Source of all values: a machine-learned model estimating the named method's output, not calculations or measurements. Some random noise has been added.

Next is the copper interstitial placed at the Fe (bcc)-on-Ge(110) interface (remark: an idealized interface), where surrogate r2SCAN meta-GGA puts the segregation energy per dopant atom at -1.4 eV.
Within the surrogate r2SCAN meta-GGA approximation, the dopant segregation energy (best interface site relative to the semiconductor interior, negative if the interface is preferred) for selenium substituting for Ge in the interfacial region of NiSi2/Ge(110) (remark: an idealized interface) takes the value about -1.5 eV.
Our surrogate r2SCAN meta-GGA estimate of the relaxed work of separation (impurity left on the energetically preferred surface) for a layer of W(110) on a substrate of baddeleyite-structured HfO2(001) with 4.4e14 atoms/cm² of nitrogen sandwiched between them (remark: not checked against measurements) is 1.5 J/m².
According to surrogate HSE06 hybrid DFT, the binding energy Eb for neutral pair from neutral constituents (positive means attraction) for a pair made of an Ag atom occupying a Ge lattice site and the N interstitial in zinc blende Si0.5Ge0.5 (F-43m, ordered mixed crystal) equals 1.36 eV.
The surrogate HSE06 hybrid DFT binding energy (positive means attraction) for neutral defects for the (Fe$_{i}$–Ni$_{Si}$) defect complex in Si is 1.7 eV.
Going by surrogate HSE06 hybrid DFT, the total binding energy (energy released on assembling the neutral cluster from isolated neutral defects) for a complex of one vacancy and two Al and two S on adjoining lattice sites in silicon should be 7.4 eV.
For a single palladium interstitial where TaSi2 (CrSi2 type) meets Ge(111) (remark: an idealized interface), we find the surrogate r2SCAN meta-GGA best-site segregation energy (interface minus semiconductor interior) to be about -2.1 eV.
The predicted dopant segregation energy for a single chromium interstitial at the Si(110) face beneath a layer of Ti3Rh5 (relaxed from COD 1523696) (remark: an idealized interface), using surrogate r2SCAN meta-GGA, is about -2.09 eV.
In the case of CoSi2(110) covered first with 14.1 atoms/nm² of carbon and then with In(101) (remark: not checked against measurements), the relaxed work of adhesion from surrogate r2SCAN meta-GGA is 0.85 J/m².
With surrogate HSE06 hybrid DFT, the binding energy of the added interstitial for an extra niobium atom between lattice sites held at a cluster of two Sn substituted next to a vacancy in diamond-cubic Ge (remark: all defects neutral) is about 2.6 eV.
With the surrogate HSE06 hybrid DFT functional, the binding energy (neutral pair from neutral constituents, energy cost of separating the pair) for a Co–Cr defect pair (Co_Si–Cr_i) in zinc-blende Si0.5Ge0.5 (ordered alloy) works out to 2.1 eV.
In surrogate HSE06 hybrid DFT, the binding energy (positive if they attract) (between neutral defects) associated with Be on Ga's site next to interstitial Cr in InGaZnO4 (P2/m, an ordered alloy) is about 3.8 eV.
For a system consisting of Pt(001) on La2SiO5(100) with chlorine at a dose of 9.5e14 cm^-2 trapped beneath the film (remark: not checked against measurements), the surrogate r2SCAN meta-GGA relaxed separation energy per unit area is 0.50 J/m².
